Surrogate-model predictions

Compound  Method  Remark  Work of separation [J/m²]
aluminum (100)/rubidium chloride (100) junction  surrogate r2SCAN+rVV10  this method failed a lab check: work of separation  0.23
P4/mmm MnAl(001) on R-3 BaSnF6(11-20)  surrogate r2SCAN+rVV10  this method failed a lab check: work of separation  1.4